Estimated by a model fitted to DFT

compound & method & remark & result \\
\hline
P-6m2 WC(11-20) on I-42d SiO2(101) & surrogate r2SCAN+rVV10 & this method failed a lab check: work of separation & work per unit area to separate the interface into two free surfaces 2.57 J/m^2 \\
Pm-3m NiAl(111) on I4/mmm VNi3(101) & surrogate r2SCAN+rVV10 & - & work per unit area to separate the interface into two free surfaces 4.66 J/m^2 \\
AgMg(110) coating on baddeleyite-type HfO2(111) & surrogate r2SCAN+rVV10 & this method failed a lab check: a work of adhesion's change between two substrates & reversible work per unit area to separate the interface into two free surfaces 0.94 J/m^2 \\
Pnma ZrGe(001) on I41/amd ScVO4(100) & surrogate r2SCAN+rVV10 & this method failed a lab check: work of separation & work per unit area to separate the interface into two free surfaces 0.89 J/m^2 \\
tetragonal TiAl(110)/tetragonal CoPt(001) & surrogate r2SCAN+rVV10 & - & work per unit area to separate the interface into two free surfaces 4.51 J/m^2 \\
δ-NbN(100)/hexagonal NbAu2(10-10) & surrogate r2SCAN+rVV10 & - & work per unit area to separate the interface into two free surfaces 2.98 J/m^2 \\
monoclinic MoO2(10-1)/tetragonal ZnF2(110) & surrogate r2SCAN+rVV10 & this method failed a lab check: work of separation & work per unit area to separate the interface into two free surfaces 1.21 J/m^2 \\
Im-3m Na(110) on Im-3m Nb(111) & surrogate r2SCAN+rVV10 & - & work per unit area to separate the interface into two free surfaces 1.28 J/m^2 \\